To the reader: each result here is what a machine-learned model estimates the named functional would give, not a calculation or measurement. Some random noise has been added.

The ML-estimated r2SCAN functional places the segregation energy for an extra Al atom between lattice sites at the interface of Si(001) with an overlayer of Os (remark: an idealized interface) at -3.3 eV.
Note on a substitutional S atom placed at the Cd (hcp)-on-Si(111) interface (remark: an idealized interface): segregation energy (negative when the best interface site is more stable than a site inside the semiconductor) with ML-estimated r2SCAN is about -2.0 eV.
Estimated segregation energy (negative when the best interface site is more stable than a site inside the semiconductor) for a single N interstitial placed at the TiSi2-on-SiGe(110) interface (remark: an idealized interface) (ML-estimated r2SCAN): -2.3 eV.
Property: segregation energy (final minus initial energy as the dopant leaves the semiconductor interior for the best interface site); system: Zn on the Si sublattice at the Si(110) face beneath a layer of Ta5B6 (remark: an idealized interface); ML-estimated r2SCAN value: -1.70 eV.
For an interface between amorphous Nb2O5 and Si(001) containing a single Li interstitial (remark: an idealized interface; a learned potential made the glass), the interface segregation energy (lowest-energy interface site minus semiconductor bulk site) expected from ML-estimated r2SCAN is about -1.87 eV.
Within the ML-estimated r2SCAN approximation, the bulk-to-interface segregation energy for the Ni3B/Si(110) interface with interstitial H (remark: an idealized interface) takes the value -1.0 eV.
Note on the Cu interstitial at the boundary between Ge(001) and a film of Hf2Cu (remark: an idealized interface): solute segregation energy (energy with the dopant at its preferred interface site less that with it in the semiconductor) with ML-estimated r2SCAN is -2.45 eV.
With the ML-estimated r2SCAN functional, the interfacial segregation energy for the Sn_Si substitutional defect at the SiGe(001) face beneath a layer of Na (bcc) (remark: an idealized interface) works out to -0.34 eV.
Within the ML-estimated r2SCAN approximation, the minimum segregation energy (interface minus semiconductor interior, at the most favourable site) for a single Ag interstitial at the interface that Si(001) forms with Y5Ge3 (remark: an idealized interface) takes the value about -3.4 eV.
For an extra Ru atom between lattice sites placed at the amorphous Dy0.6Hf0.4O1.7-on-SiGe3(001) interface (remark: an idealized interface; a learned potential made the glass), we find the ML-estimated r2SCAN segregation energy (negative when the best interface site is more stable than a site inside the semiconductor) to be -1.53 eV.
For an interstitial Pt atom where VRh3 meets SiGe(001) (remark: an idealized interface), we find the ML-estimated r2SCAN segregation energy per atom (most stable interface position minus a position inside the semiconductor) to be -2.4 eV.
With exchange and correlation described by ML-estimated r2SCAN, the energy of segregation (dopant at the optimal interface site minus dopant in the semiconductor) for substitutional B on the Si site at the V3Ge/SiGe(110) interface (remark: an idealized interface) is -0.99 eV.
